Estimates, from a fitted model

# ML-estimated enthalpy of formation from the elements [eV per atom]; ML-estimated volume per atom V₀ [Å³]; ML-estimated Youngs modulus [GPa]; ML-estimated highest zone-centre phonon frequency [cm⁻¹]; ML-estimated bulk modulus [GPa]
Ti2SiPd3 = -0.72 14.9 143 340 173
AlH2 = 0.00 11.4 38.3 1917 22.4
W2P = -0.26 14.3 313 422 284
Lu4Tl3Si4Cl3O17 = -2.72 13.9 116 1024 105
BiF = -1.38 21 40.1 230 46.1
BaRe2O8 = -2.05 16.4 38.8 1014 29.5
Au20Na3 [Cmmm, No. 65] = -0.11 17.9 77 180 125
DyEu = -0.03 41 29.3 102 16.6
Na2Ti4O9 = -3.07 12.0 149 899 115
GeAu = -0.01 18.7 78 202 95
Al3Os = -0.48 15.6 218 442 145
Be3LiF7 = -3.49 11.0 55 1003 31.1
Sc4S3As2 = -1.86 21 108 334 69
NaH4F5 = -1.97 10.6 21.0 2186 16.1
TbBrO = -3.27 20 70 493 47.8
K2GePt6 = -0.33 18.5 120 254 128